formula & symmetry & method & enthalpy of formation [eV atom⁻¹] \\
\hline
La4Ru2Zn3 & Pnma & ML-r2SCAN & -0.35 \\
Sc$_2$ZrGeTe$_6$ & P-1 & ML-r2SCAN+rVV10 & -1.02 \\
Sr$_3$IrO$_6$ & P2$_1$/c & ML-r2SCAN & -2.29 \\
Li2MnHfO4 & I-4m2 & ML-r2SCANh & -2.74 \\
C18H48Si4Sn & R3 & ML-r2SCAN+rVV10 & -0.15 \\
Sr$_3$La$_6$Pu$_2$Ag$_3$Pt$_{10}$ & Cmcm & ML-r2SCAN & -0.98 \\
Pm$_7$Al$_{21}$BPt$_6$ & P2/m & ML-r2SCAN & -0.83 \\
K$_3$AlP$_2$ & P-1 & ML-r2SCAN+rVV10 & -0.63 \\
GeSe$_3$ & P1 & ML-r2SCAN+rVV10 & -0.19 \\
NaHfMgSn4As5 & R-3m & ML-r2SCAN & -0.41 \\
Ba$_2$CuMoO$_6$ & I4/mmm & ML-r2SCAN & -2.38 \\
CePuAs$_4$Se$_{14}$ & P1 & ML-r2SCAN & -0.52 \\